{"formula": "CaAlSiN3", "sg": "Cc", "case": "(010) surface, from the bulk band edges", "xc": "ML-HSE06", "VBM depth below vacuum [eV]": 5.39}
{"formula": "ordered Mg0.5Zn0.5Te", "sg": "P-4m2, no. 115", "case": "(0 0 1)-oriented surface, from the bulk band edges", "xc": "ML-HSE06", "VBM depth below vacuum [eV]": 5.98}
{"formula": "AuPS", "sg": "Pnma, no. 62", "case": "(0 1 3)-oriented surface, from the bulk band edges", "xc": "ML-HSE06", "VBM depth below vacuum [eV]": 5.51}
{"formula": "Ag2BaS2", "sg": "Pnma, no. 62", "case": "(1 0 0)-oriented surface, from the bulk band edges", "xc": "ML-HSE06", "VBM depth below vacuum [eV]": 4.37}
{"formula": "Rh2Ba2Se5", "sg": "Pbam, no. 55", "case": "(1 1 0)-oriented surface, from the bulk band edges", "xc": "ML-r²SCAN", "VBM depth below vacuum [eV]": 3.75}
{"formula": "Ba2HgSnS4", "sg": "P2/m", "case": "(001) surface, from the bulk band edges", "xc": "ML-r2SCAN+rVV10", "VBM depth below vacuum [eV]": 3.72}
{"formula": "SrBaSiO4", "sg": "P21/c, no. 14", "case": "(0 1 0)-oriented surface, from the bulk band edges", "xc": "ML-HSE06", "VBM depth below vacuum [eV]": 5.74}
{"formula": "Ba5SnTe6", "sg": "C2/m", "case": "(10-1) surface, from the bulk band edges", "xc": "ML-r2SCAN+rVV10", "VBM depth below vacuum [eV]": 4.49}
{"formula": "K2Ba3Se4O12", "sg": "P-1, no. 2", "case": "(0 1 -1)-oriented surface, from the bulk band edges", "xc": "ML-HSE06", "VBM depth below vacuum [eV]": 6.23}
{"formula": "CuAlSi2TeS5", "sg": "P2", "case": "(120) surface, from the bulk band edges", "xc": "ML-r2SCAN+rVV10", "VBM depth below vacuum [eV]": 5.94}
{"formula": "SrPF7", "sg": "P-1, no. 2", "case": "(0 1 0)-oriented surface, from the bulk band edges", "xc": "ML-HSE06", "VBM depth below vacuum [eV]": 10.28}
{"formula": "C8H9NO5S", "sg": "P-1, no. 2", "case": "(0 0 1)-oriented surface, from the bulk band edges", "xc": "ML-r²SCAN", "VBM depth below vacuum [eV]": 6.18}